Sc2Te3 (Fddd), Te migration by the vacancy mechanism, charge: -2, path: the easiest by ML-r2SCAN+rVV10 on a learned potential's paths -> migration barrier E$_{m}$ 1.7 eV